Rough figures, taken from calculations and perturbed at random

diamond cubic Si (space group #227), (In_Si–S_Si) defect complex; approximate HSE06 hybrid DFT; binding energy (positive if they attract) (In_Si(-1) + S_Si(+2) → In_Si–S_Si(+1)): 2 eV
wurtzite AlN, (Ca_Al–V_N) defect complex; approximate HSE06 hybrid DFT; binding energy (positive if they attract) (Fermi level at the valence band's top): 1.91 eV
ZrSiO4 (space group I41/amd), Al on Si's site next to F on O's site; approximate HSE06 hybrid DFT; binding energy (positive if they attract) (Al_Si(-1) + F_O(0) → Al_Si–F_O(-1)): 0.76 eV
zincite (ZnO), (Si_Zn–Sn_Zn) defect complex; approximate HSE06 hybrid DFT (remark: Si_Zn–Sn_Zn(+4) may not be converged); binding energy (positive if they attract) (Si_Zn(+2) + Sn_Zn(+2) → Si_Zn–Sn_Zn(+4)): -1.77 eV
bixbyite In2O3 (space group #206), (Hf_In–V_O) defect complex; approximate HSE06 hybrid DFT; binding energy (positive if they attract) (Fermi level at the host's own trapped hole's level): -1.26 eV
theta-Al2O3 (space group #12), (Mg_Al–Mg_Al) defect complex; approximate HSE06 hybrid DFT; binding energy (positive if they attract) (Fermi level at mid-gap): -0.91 eV
monoclinic HfO2 (space group P21/c), C on O's site next to Sn on Hf's site; approximate HSE06 hybrid DFT; binding energy (positive if they attract) (C_O(+2) + Sn_Hf(0) → C_O–Sn_Hf(+2)): 1.05 eV
HfZrO4 (space group #7), (Y_Hf–H_i) defect complex, ordered mixed crystal; approximate HSE06 hybrid DFT; binding energy (positive if they attract) (Fermi level at mid-gap): -0.12 eV
4H-SiC (space group #186), (Mg_Si–O_C) defect complex; approximate HSE06 hybrid DFT; binding energy (positive if they attract) (Fermi level at the valence band's top): 1.44 eV
InGaZnO4 (space group #10), (F_O–Sn_In) defect complex, ordered mixed crystal; approximate HSE06 hybrid DFT; binding energy (positive if they attract) (between neutral defects): -0.96 eV
beta-Si3N4, (Mg_Si–V_N) defect complex; approximate HSE06 hybrid DFT; binding energy (positive if they attract) (Mg_Si(-2) + v_N(+1) → Mg_Si–v_N(-1)): 3.42 eV
zincblende SiGe, (As_Si–F_i) defect complex, ordered mixed crystal; approximate HSE06 hybrid DFT (remark: As_Si–F_i(+2) can rearrange into a lower defect; F_i(+1) can rearrange into a lower defect; F_i can rearrange into a lower defect); binding energy (positive if they attract) (Fermi level at the valence band's top): -0.43 eV